Machine-learning estimates, not calculations

Task: estimate the ML-HSE06 result for Cl in place of one C atom next to F substituting for C in 4H-SiC.
Answer: binding energy, neutral complex from neutral partners 1.91 eV

Q: What does ML-estimated r2SCAN give for migration of interstitial indium in HfO2 (Pca21) (polar orthorhombic, charge +3)?
A: The migration energy is 2.11 eV.

Task: estimate the ML-HSE06 result for one Ba atom in place of a host Ga atom next to the Ge-on-Ga substitution in wurtzite GaN (remark: shallow levels aren't counted).
Answer: energy of the +2/+1 transition above the valence band top 0.21 eV

Task: estimate the estimated HSE06 result for La at a site normally held by Ga and the H interstitial side by side in β-Ga2O3 (C2/m).
Answer: energy lowering upon pairing, La_Ga(0) + H_i(+1) → La_Ga–H_i(+1) 0.18 eV

Q: What does ML-estimated HSE06 give for Ti at a site normally held by Al directly beside the Nb_Al substitutional defect in theta-Al2O3 (C2/m) (remark: shallow levels aren't counted)?
A: The transition level above valence band (0/-1) is 5.58 eV.

Q: What does ML-estimated HSE06 give for O on the In sublattice in the first coordination shell of S on the O sublattice in bixbyite In2O3 (remark: shallow levels aren't counted)?
A: The +1/-1 level relative to the VBM is 2.24 eV.